# Neural-network predictions for materials that may not exist

ML-RPBE run on CaTc2Ge2 (Imma), (001) surface finished: E_ads(C) from RPBE = 2.85 eV
ML-RPBE run on CrRe9Ir19Te (Pm), (10-1) surface finished: OH adsorption energy (RPBE) = -0.24 eV